Rough figures, taken from calculations and perturbed at random.

Checked the approximate DFT-r2SCAN partition energy (inside Ge less inside Si0.25Ge0.75) for Pb_Ge or Pb_Si at the Ge/Si0.25Ge0.75(001) heterointerface (1.59·10¹⁴ at./cm²) (remark: the alloy is an ordered stand-in) and got about -0.05 eV.
Turning to an interstitial Br atom at the Si0.75Ge0.25-on-Si(001) interface (1.69·10¹⁴ at./cm²) (remark: the alloy is an ordered stand-in), the approximate DFT-r2SCAN partition energy (inside Si0.75Ge0.25 less inside Si) amounts to -0.3 eV.
Note on C in place of Ge or Si at the interface of Si0.75Ge0.25 on Si(110) (1.19×10¹⁴ per cm²) (remark: the alloy is an ordered stand-in): partition energy (inside Si0.75Ge0.25 less inside Si) with approximate DFT-HSE06 is 0.01 eV.
For reference, the approximate DFT-r2SCAN partition energy (inside Si0.75Ge0.25 less inside Si) for an interstitial Li atom at the Si0.75Ge0.25-on-Si(001) interface (1.69·10¹⁴ at./cm²) (remark: the alloy is an ordered stand-in) is -0.16 eV.
The partition energy (inside Ge less inside Si) obtained with approximate DFT-r2SCAN for Bi incorporated on Ge or Si sites at the boundary between the Ge layer and the underlying Si(110) (1.59·10¹⁴ at./cm²) is about -0.16 eV.
Note that the approximate DFT-r2SCAN partition energy (inside Al0.25Ga0.75As less inside GaAs) for C in place of As at the interface of Al0.25Ga0.75As on GaAs(001) (1.56×10¹⁴ per cm²) is 0.01 eV.
Property: partition energy (inside In0.5Al0.5As less inside InP); system: Be in place of Al or In at the interface of In0.5Al0.5As on InP(001) (1.43×10¹⁴ per cm²); approximate DFT-HSE06 value: -0.1 eV.
For H as an interstitial at the interface of Ge on Si(110) (1.59×10¹⁴ per cm²), the partition energy (inside Ge less inside Si) expected from approximate DFT-r2SCAN is about 0.28 eV.
Approximate DFT-HSE06 puts the partition energy (inside Al0.5Ga0.5As less inside GaAs) for B_Al or B_Ga at the Al0.5Ga0.5As/GaAs(001) interface (1.56·10¹⁴ at./cm²) at about 0.0 eV.
In the case of Tl_Ge or Tl_Si at the Ge/Si0.25Ge0.75(001) heterointerface (1.59·10¹⁴ at./cm²) (remark: the alloy is an ordered stand-in), the partition energy (inside Ge less inside Si0.25Ge0.75) from approximate DFT-HSE06 is about -0.17 eV.
Method: approximate DFT-r2SCAN; property: partition energy (inside Al0.25Ga0.75As less inside GaAs); structure: P in place of As at the interface of Al0.25Ga0.75As on GaAs(001) (1.56×10¹⁴ per cm²); value: -0.03 eV.
